README: all listed values are machine-learned estimates of what the stated method would give and should not be cited as calculations or measurements. Some random noise has been added.

For a complex of interstitial Al and a N-for-O substitution in monoclinic zirconium(IV) oxide, the binding energy of the complex for neutral defects (positive if bound) at the ML-predicted HSE06 hybrid DFT level of theory is 4.3 eV.
We consider B on Si's site next to Ba on Ge's site in zinc-blende SiGe (F-43m, an ordered alloy), for which the ML-predicted HSE06 hybrid DFT Eb for neutral defects (energy cost of separating the pair) is about 1.19 eV.
Question: For nitrogen occupying one Si site sitting between the YSi film and the SiGe (110) surface (remark: an idealized interface), what is the segregation energy per dopant atom in ML-predicted r2SCAN meta-GGA? Answer: -2.59 eV.
Note on a film of Re (0001) on YVO4 (100) with 5.6 atoms/nm² of carbon at the interface (remark: not checked against measurements): work of separation with ML-predicted r2SCAN meta-GGA is about 0.6 J/m2.
Result for P on O's site next to Y on Sc's site in cubic Sc2O3 (Ia-3), ML-predicted HSE06 hybrid DFT level, binding energy (positive if they attract) (between neutral defects): about 0.39 eV.
Note on the B(Si)–In(Ge) complex in zinc blende Si0.5Ge0.5 (F-43m, ordered alloy): pairing energy (isolated defects minus complex) for neutral defects with ML-predicted HSE06 hybrid DFT is 0.5 eV.
Entry for a Ba_Al-Y_Al pair in θ-aluminum oxide: ML-predicted HSE06 hybrid DFT complex binding energy (energy released on pairing) for neutral defects = 0.75 eV.
The ML-predicted HSE06 hybrid DFT data give the pair binding energy (neutral defects, positive if bound) for a gold–zirconium defect pair (Au(i)–Zr(i)) in cubic yttrium sesquioxide (Ia-3) as 3.61 eV.
Method: ML-predicted r2SCAN meta-GGA; property: segregation energy (negative when the best interface site is more stable than a site inside the semiconductor); structure: one sulfur atom in place of a host Si atom sitting between the Ni2Ga3 (relaxed from COD 7221118) film and the Si (110) surface (remark: an idealized interface); value: about -2.7 eV.
In this work, the E_b (neutral pair from neutral constituents, positive = bound) for the silver-sulfur pair (Ag(i)–S(Te)) in zinc-blende CdTe at the ML-predicted HSE06 hybrid DFT level is 0.22 eV.
Based on ML-predicted r2SCAN meta-GGA, the segregation energy for sulfur substituting for Ge at the interface that Ge (100) forms with Pt2Ge (remark: an idealized interface) is estimated at -2.0 eV.
The binding energy (positive if they attract) (between neutral defects) for a Hf–S defect pair (Hfᵢ–Sᵢ) in cassiterite (SnO₂), according to ML-predicted HSE06 hybrid DFT, is 1.8 eV.
